compound & space group & case & theory & result \\
\hline
SnZnF$_{4}$ & P1 & - & ML-r2SCAN & r2SCAN-calculated gap in the absence of spin-orbit effects 3.82 eV \\
Sn$_{2}$NiLi & C2/m & - & ML-r2SCAN & Poisson coefficient 0.262 \\
PtPdV$_{2}$ & Cmmm & - & ML-r2SCAN & interband part of Im ε(ω) at a photon energy of 1 eV 38.5 \\
CoTi$_{2}$C & R3m & - & ML-r2SCAN & interband part of Im ε(ω) at a photon energy of 1.5 eV 26.1 \\
orthorhombic Cu$_{2}$BaSe$_{2}$ & - & - & ML-r²SCAN and r²SCAN+rVV10 & phonon contribution to the static permittivity 6.1 \\
TlTaO3 & I-42d & at 300 K & ML-r²SCAN+rVV10 & percentage of κ$_{lat}$ carried by phonon coherences 23.8 \\
Sn$_{4}$AgTa$_{5}$Mg & Cmme & - & ML-r2SCAN & interband part of Im ε(ω) at a photon energy of 1.25 eV 29.2 \\
Zn$_{2}$NaCsAsP & P3m1 & - & ML-r²SCAN+rVV10 shifted to the HSE06 gap & absorption coefficient at 589 nm from direct transitions 7.5 per μm \\
CuHg$_{3}$Se$_{4}$ & P$\bar{4}$3m & - & ML-r²SCAN+rVV10 & interband part of Im ε(ω) at a photon energy of 2 eV 3.76 \\
dihafnium silicide & I4/mcm & neutral V$_\text{Hf}$ & ML-r2SCAN & total magnetic moment change ΔM upon vacancy formation 0.004 μB \\
Bi$_{3}$CeTe$_{6}$ & P2$_{1}$/m & - & ML-r²SCAN+rVV10 & m$_{e}$* (DOS) 1.47 m_0 \\
Au$_{7}$Bi$_{2}$In$_{3}$Ca$_{3}$Sr$_{5}$ & P$\bar{4}$m2 & - & ML-r2SCAN & second-order elastic constant C$_{11}$ 76 GPa \\
C11H11INO5Tc & Pc & - & ML-r²SCAN+rVV10 & gap to the next-higher conduction band 0.00 eV \\
Cs2H2Cl3F & Fmm2 & - & ML-r²SCAN+rVV10 & gap to the next-higher conduction band 0.89 eV \\
Sn$_{2}$CuAgMg & Cmcm & - & ML-r2SCAN & σ$_{abs}$/V for a small spherical nanoparticle in water at λ = 400–700 nm 11.7 μm²/μm³ \\
Ni$_{2}$MgF$_{6}$ & P4$_{2}$/mnm & temperature: 300 K & ML-r²SCAN+U & 50% thermal conductivity accumulation frequency 92 cm^-1 \\